{"formula": "Na₂Nb₄O₁₁", "sg": "R-3c, no. 167", "xc": "ML-r2SCAN meta-GGA", "ε∞": 5.41}